# ML estimates for possibly hypothetical materials

Task: estimate the ML-HSE06 result for Ra₂LaNbO₆ (C2/m).
Answer: predicted E_gap 4.52 eV

Q: What does ML-G0W0 with spin-orbit coupling give for Tl₂MgS₂ (P2₁/c)?
A: The predicted E_gap is 2.34 eV.

Task: estimate the ML-HSE06 result for FrK₃Cu₄Br₁₂ (Immm).
Answer: predicted E_gap 0.08 eV

Q: What does ML-HSE06 with spin-orbit coupling give for KBa₄Sb₃TeO₄ (P1̄)?
A: The predicted E_gap is 0.76 eV.

Q: What does ML-HSE06 give for BaVSi₂O₆ (I4/m)?
A: The predicted E_gap is 2.85 eV.

Q: What does ML-PBE0 give for Na₂MgSi₃O₈ (Ibam)?
A: The predicted E_gap is 7.17 eV.

Q: What does ML-evGW0 give for Ba2AlSbTe2 (Pnma)?
A: The predicted E_gap is 1.72 eV.

Task: estimate the ML-HSE06 result for Ga3AuSeS3 (P-4m2).
Answer: predicted E_gap 1.28 eV

Task: estimate the ML-HSE06 result for SrZn(AsO4)(OH) (P212121).
Answer: predicted E_gap 4.78 eV

Task: estimate the ML-HSE06+D3 result for Ba₅Al₄Te₄S₇ (Imm2).
Answer: predicted E_gap 2.78 eV

Task: estimate the ML-HSE06 result for Ce₂Ir₂O₅S₂ (I4/mmm).
Answer: predicted E_gap 0.00 eV

Task: estimate the ML-GW (G0W0@r2SCAN) result for CdH6C5N8 (Pnma).
Answer: predicted E_gap 7.60 eV

Q: What does ML-HSE06 give for Ge₆H₁₆In₂N₂Se₅ (C2/c)?
A: The predicted E_gap is 2.63 eV.

Q: What does ML-HSE06 give for Ca4SnSe5 (C2/m)?
A: The predicted E_gap is 2.52 eV.

Task: estimate the ML-HSE06 result for C8H16Br2CuHg2N8 (P-1).
Answer: predicted E_gap 3.55 eV

Task: estimate the ML-HSE06 result for K₄Rb₂OsPb₂Br₆F₁₂ (Fmmm).
Answer: predicted E_gap 1.81 eV